ML-r2SCAN+rVV10 with HSE06 band edges predicts that Pt(111)/Na₂O(111) has an electron barrier of 2.66 eV.
ML-r2SCAN+rVV10 with HSE06 band edges gives Ag(001)/YF₃(010) an electron barrier of 3.53 eV.
ML-r2SCAN+rVV10 with HSE06 band edges predicts that Li(110) on BaF2(111) (fluorite structure) has an electron barrier of 1.48 eV.
ML-r2SCAN+rVV10 with HSE06 band edges predicts that Os(0001) on TiO2(001) (anatase structure) has an electron barrier of 0.48 eV.
ML-r2SCAN+rVV10 with HSE06 band edges gives Ba(110)/Ca-terminated CaSnO₃(010) an electron barrier of -0.11 eV.
ML-r2SCAN+rVV10 with HSE06 band edges predicts that Cu₃Au(111)/rutile-structured SiO₂(100) has an electron barrier of 2.55 eV.
ML-r2SCAN+rVV10 with HSE06 band edges predicts that Zn(0001) on ThO2(110) (fluorite structure) has an electron barrier of 2.75 eV.
ML-r2SCAN+rVV10 with HSE06 band edges predicts that NiAl(110)/LaScO₃(010) has an electron barrier of 2.77 eV.
ML-r2SCAN+rVV10 with HSE06 band edges predicts that Au(111)/TeO₂(101) has an electron barrier of 1.88 eV.
ML-r2SCAN+rVV10 with HSE06 band edges gives Li(110) on Al-ended LiAlO2(101) (γ-LiAlO2 structure) an electron barrier of 1.81 eV.
ML-r2SCAN+rVV10 with HSE06 band edges predicts that Pd(111) on Hf-ended SrHfO3(101) (orthorhombic perovskite structure) has an electron barrier of 3.32 eV.
ML-r2SCAN+rVV10 with HSE06 band edges gives In(101)/corundum-structured Ga₂O₃(011̄2) an electron barrier of 0.91 eV.
ML-r2SCAN+rVV10 with HSE06 band edges predicts that Cu(111)/Y₂Si₂O₇(110) has an electron barrier of 2.59 eV.
ML-r2SCAN+rVV10 with HSE06 band edges predicts that Cr(110)/Pb-terminated PbTiO₃(100) has an electron barrier of 0.63 eV.
ML-r2SCAN+rVV10 with HSE06 band edges predicts that CuZn(110)/LaOCl(001) has an electron barrier of 2.13 eV.
ML-r2SCAN+rVV10 with HSE06 band edges gives Cu(001)/YTaO₄(010) an electron barrier of 1.03 eV.
ML-r2SCAN+rVV10 with HSE06 band edges gives Ni(001)/LiCl(001) an electron barrier of 3.56 eV.
ML-r2SCAN+rVV10 with HSE06 band edges gives Os(0001)/SnO₂(101) an electron barrier of 0.25 eV.
ML-r2SCAN+rVV10 with HSE06 band edges predicts that Au(001)/CaSnO₃(001) has an electron barrier of 1.30 eV.
ML-r2SCAN+rVV10 with HSE06 band edges gives Os(0001) on SiO2(100) (rutile structure) an electron barrier of 3.04 eV.
ML-r2SCAN+rVV10 with HSE06 band edges predicts that CoAl(110)/ZnO(101̄0) has an electron barrier of -0.05 eV.
ML-r2SCAN+rVV10 with HSE06 band edges gives CoAl(110)/CdF₂(110) an electron barrier of 0.09 eV.
ML-r2SCAN+rVV10 with HSE06 band edges gives Rh(001)/WO₃(1̄01) an electron barrier of 0.06 eV.
ML-r2SCAN+rVV10 with HSE06 band edges gives Rh(001)/diamond-structured C(001) an electron barrier of 4.46 eV.